Machine-learning estimates, not calculations

estimated r²SCAN+rVV10 predicts that a VH$_2$(111)/FePt(101) stack has a work of separation of 3.14 J/m².
estimated r²SCAN+rVV10 gives Pm-3m BaMoO3(100) on Pm-3m ScPd3(110) a work of separation of 2.42 J/m².
estimated r²SCAN+rVV10 predicts that the Cu(001)/V-terminated V$_3$Si(001) (A15 type) interface (remark: this method has passed no lab check, and failed one on pairs that react) has a work of separation of 3.73 J/m².
estimated r²SCAN+rVV10 predicts that Fm-3m NbN(100) on Fm-3m KBr(100) (remark: this method failed a lab check: work of separation) has a work of separation of 0.38 J/m².
estimated r²SCAN+rVV10 predicts that a Nb$_3$B$_2$(100)/Nb$_3$S$_4$(10$\bar{1}$0) stack has a work of separation of 3.3 J/m².
estimated r²SCAN+rVV10 gives an Ir$_3$Si(001)/Nb$_5$B$_6$(010) stack a work of separation of 5.69 J/m².
estimated r²SCAN+rVV10 gives a BeO(11$\bar{2}$0)/BiF$_3$(100) stack a work of separation of 1.1 J/m².
estimated r²SCAN+rVV10 predicts that a Ta$_2$N(10$\bar{1}$0)/LiBr(100) stack (remark: this method failed a lab check: work of separation) has a work of separation of 0.8 J/m².
estimated r²SCAN+rVV10 gives P-6m2 WN(0001) on R-3 YI3(0001) (remark: this method failed a lab check: work of separation) a work of separation of 0.54 J/m².
estimated r²SCAN+rVV10 gives a MgPd(100)/CaPtO$_3$(011) stack (remark: this method failed a lab check: work of separation) a work of separation of 3.77 J/m².
estimated r²SCAN+rVV10 gives a HfB$_{12}$(100)/TaN(10$\bar{1}$0) [P$\bar{6}$2m] stack a work of separation of 4.36 J/m².
estimated r²SCAN+rVV10 predicts that Fm-3m Cs2TeCl6(110) on R-3c PrAlO3(11-20) has a work of separation of 0.77 J/m².